Surrogate-model predictions

{"compound": "I4/mmm MoSi2(101) on R3c LiNbO3(11-20)", "method": "surrogate r2SCAN+rVV10", "remark": "this method failed a lab check: work of separation", "work of separation [J/m²]": 1.6}
{"compound": "CsCl-type NdZn(111) grown on cementite-type Cr3C(010)", "method": "surrogate r2SCAN+rVV10", "work of separation [J/m²]": 3.8}
{"compound": "Im-3m Mo(111) on R-3m RbLuS2(10-14)", "method": "surrogate r2SCAN+rVV10", "remark": "this method failed a lab check: work of separation", "work of separation [J/m²]": 1.4}
{"compound": "cubic Ca(100) grown on tetragonal CuAl2(101)", "method": "surrogate r2SCAN+rVV10", "work of separation [J/m²]": 1.9}